Approximate values: calculated results with some random noise added.

The approximate DFT (r2SCAN) prediction for the transition level (3-/4-) above E_v of C on Al's site next to Hf on Al's site in alpha-Al2O3 (R-3c) (remark: C_Al–Hf_Al(-3) has rearranged away from the named sites; the host may rearrange around C_Al–Hf_Al(-3); C_Al–Hf_Al(-4) can rearrange into a lower defect; C_Al–Hf_Al(-4) has rearranged away from the named sites; the host may rearrange around C_Al–Hf_Al(-4); C_Al–Hf_Al(-4) may not be converged) is 5.55 eV.
Within the approximate hybrid DFT (HSE06) approximation, the binding energy (energy cost of separating the pair) for neutral pair from neutral constituents for an Al substitutional on Si next to an O-site vacancy (Al_Si–V_O) in hafnon (hafnium orthosilicate) takes the value about 3.54 eV.
Estimated E_m along [0 0 1] for Ru interstitial migration in TiO2 (titania) (P4_2/mnm, rutile, q = +2) (remark: The test that the top is a first-order saddle didn't settle) (approximate hybrid DFT (HSE06)): 2.82 eV.
In this work, the change in n-type Schottky barrier height for S for Si in plane 4 (site 1, with 1 Ge and 3 Si as neighbours) at a contact of amorphous Ti0.33(Si,Ge)0.67 on Si0.5Ge0.5, sample 4 at the approximate HSE06 with spin–orbit coupling level is -0.4 eV.
According to approximate DFT (r2SCAN), the transition level (1+/1-) above E_v for substitutional As next to substitutional S (As_Ge–S_Ge) in diamond-cubic germanium (Fd-3m) (remark: at or just beyond a band edge in HSE06) equals 0.17 eV.
For Ar interstitial migration in SiO2 (silicon dioxide) (P3_221, α-quartz, q = 0), the upper-bound estimate of the three-dimensional migration energy barrier at the approximate DFT (r2SCAN) level of theory is about 1.1 eV.
The double donor level (2+/1+) above E_v obtained with approximate PBE0 for Mg on B's site next to a vacancy of N in BN (F-43m) is about 1.63 eV.
If you need the binding energy (energy cost of separating the pair) for (N_O-S_O)^5+ formed from N_O^1+ + S_O^4+ for a N substitutional on O next to a S substitutional on O (N_O–S_O) in β-gallia (C2/m) (remark: N_O–S_O(+5) may not be converged; the host may rearrange around N_O–S_O(+5); S_O(+4) may not be converged; the host may rearrange around S_O(+4)), approximate PBE0 gives about 1.18 eV.
For reference, the approximate r2SCAN+rVV10 with HSE06 band edges conduction band offset E_c(top layer) − E_c(bottom layer) for a vertical PtS2/ZrNBr heterostructure of monolayers is about -0.17 eV.
As for interstitial boron occupying a film void with no near neighbours (site 2) in model 3 of the amorphous Ti0.50(Si,Ge)0.50-on-Si0.5Ge0.5 contact, the change in n-type Schottky barrier height with approximate r2SCAN (Ansatz, unrelaxed) comes out at about 0.1 eV.
The short answer is that the approximate hybrid DFT (HSE06) binding energy (energy cost of separating the pair) for neutral pair from neutral constituents for an Al substitutional on B next to a N-site vacancy (Al_B–V_N) in h-boron nitride is 2.70 eV.
Checked the approximate DFT (r2SCAN) metastable acceptor level (0/1-) above E_v for a N substitutional on O next to a N substitutional on O (N_O–N_O) in HfZrO4 (HZO) (Pc, chemically ordered alloy) and got 2.54 eV.
The upper-bound estimate of the three-dimensional migration energy barrier obtained with approximate DFT (r2SCAN) for Si migration by the interstitial mechanism in InGaZnO4 (P2/m, ordered crystalline, charge +4) (remark: In r2SCAN a form with the displaced host atom further from the guest, or the host further rearranged, lies up to 0.4 eV below the lowest compact form) is 2.74 eV.
In the approximate r2SCAN+rVV10 with HSE06 band edges description of MoSeS on ZrS2 (remark: this method failed a lab check: barrier for holes), the valence band offset E_v(bottom layer) − E_v(top layer) is about -0.5 eV.
Approximate PBE0 | Ca on Ga's site next to N on O's site in beta-Ga2O3 (C2/m) | metastable acceptor level (0/1-) above E_v | 2.75 eV
Result for Ge on Al's site next to Hf on Al's site in α-Al2O3 (R-3c), approximate hybrid DFT (HSE06) level, binding energy (energy cost of separating the pair) for neutral pair from neutral constituents: about 2.88 eV.
System: a S substitutional on O next to a F interstitial (S_O–F_i) in monoclinic hafnium dioxide (remark: S_O–F_i can rearrange into a lower defect; F_i can rearrange into a lower defect); functional: approximate hybrid DFT (HSE06); binding energy (energy cost of separating the pair) for Fermi level in the middle of the gap: about 0.7 eV.
Estimated n-type Schottky barrier for a tetragonal MoSi2 (001)/tetragonal Ca4Sb2O (001) Schottky contact (remark: this method failed a lab check: a barrier's change between two metals on one substrate) (approximate r2SCAN+rVV10 with HSE06 band edges): about 0.4 eV.
